## Ba₃O₁₂RaSn₄(101̄) surface (P1, no. 1)
ML-r2SCAN meta-GGA results
ionisation energy: 4.79 eV

## Na₂O₃Si(101̄) surface (C2/m, no. 12)
ML-r2SCAN meta-GGA results
ionisation energy: 5.07 eV

## Mg2OSe (Pmmn), (102) surface
ML-r2SCAN meta-GGA results
ionisation energy: 5.16 eV

## LiCaBO3 (C2/m), (001) surface
ML-r2SCAN meta-GGA results
ionisation energy: 5.09 eV

## alpha-NaFeO2-type BiKS₂(101̄4) surface
ML-r2SCAN meta-GGA results
ionisation energy: 4.75 eV

## Ac₆O₁₂U(0001) surface (R3̄, no. 148)
ML-r2SCAN meta-GGA results
ionisation energy: 5.06 eV

## O₂Sn(111) surface (Pbcn, no. 60)
ML-r2SCAN meta-GGA results
ionisation energy: 7.42 eV

## FrCdP (P4/nmm), (210) surface
ML-r2SCAN+rVV10 results
ionisation energy: 2.84 eV

## Mg₃₂S₆Se₂₅Te(112̄1) surface (P6̄m2, no. 187)
ML-r2SCAN meta-GGA results
ionisation energy: 5.41 eV

## Mg₂N₃Ta(100) surface (P4₂/mnm, no. 136)
ML-r2SCAN meta-GGA results
ionisation energy: 4.74 eV

## AsCuGeS(011) surface (I2₁2₁2₁, no. 24)
ML-r2SCAN meta-GGA results
ionisation energy: 4.95 eV

## MgSe₂(100) surface (Pbca, no. 61)
ML-r2SCAN meta-GGA results
ionisation energy: 5.58 eV

## O₁₇Ra₇V₄(0001) surface (R3̄m, no. 166)
ML-r2SCAN meta-GGA results
ionisation energy: 4.22 eV

## CdCuGaS₃(010) surface (Cc, no. 9)
ML-r2SCAN+rVV10 results
ionisation energy: 5.35 eV

## AmCaGaO₄(010) surface (Cmc2₁, no. 36)
ML-r2SCAN meta-GGA results
ionisation energy: 3.90 eV

## Li₂Se₃Zr(102) surface (C2/m, no. 12)
ML-r2SCAN+rVV10 results
ionisation energy: 5.59 eV

## ClHf₂O₅Y(100) surface (P2₁/c, no. 14)
ML-r2SCAN+rVV10 results
ionisation energy: 7.90 eV

## Al₂O₆SiZn(011̄2) surface (R3̄, no. 148)
ML-r2SCAN meta-GGA results
ionisation energy: 6.96 eV

## NiPtF6 (Fm-3m), (110) surface
ML-r2SCAN+U+rVV10 results
ionisation energy: 8.75 eV

## Sb4O4BrF3 (Pm), (11-1) surface
ML-r2SCAN+rVV10 results
ionisation energy: 6.43 eV

## ordered LiSrSb₀.₇₅As₀.₂₅(101) surface (Pm, no. 6)
ML-r2SCAN meta-GGA results
ionisation energy: 3.23 eV

## Sb₂SrTe₄(101̄) surface (P2₁/c, no. 14)
ML-r2SCAN meta-GGA results
ionisation energy: 4.68 eV

## BiCsSr(120) surface (Pnma, no. 62)
ML-r2SCAN meta-GGA results
ionisation energy: 2.61 eV

## As₂BeN₄(112̄0) surface (R3̄, no. 148)
ML-r2SCAN+rVV10 results
ionisation energy: 5.76 eV

## Al₄O₇Pb(110) surface (C2/c, no. 15)
ML-r2SCAN meta-GGA results
ionisation energy: 6.01 eV

## CuHfNaSSe₂(010) surface (Cmcm, no. 63)
ML-r2SCAN+rVV10 results
ionisation energy: 3.06 eV

## LaLiS₄Zn₂(110) surface (Pmn2₁, no. 31)
ML-r2SCAN+rVV10 results
ionisation energy: 6.01 eV

## Rh₂S₆SiZn(310) surface (I4₁/amd, no. 141)
ML-r2SCAN+rVV10 results
ionisation energy: 5.63 eV

## ordered Cs₀.₂₅K₀.₅Li₀.₂₅Sb(001) surface (Pnma, no. 62)
ML-r2SCAN meta-GGA results
ionisation energy: 2.50 eV

## Al₄CCsS₂ScSe₄(100) surface (I4̄m2, no. 119)
ML-r2SCAN meta-GGA results
ionisation energy: 5.48 eV

## ZnAl2Se4 (I-42m), (102) surface
ML-r2SCAN meta-GGA results
ionisation energy: 6.22 eV

## Ca₂MnO₆U(112̄) surface (P2₁/c, no. 14)
ML-r2SCAN+U results
ionisation energy: 5.00 eV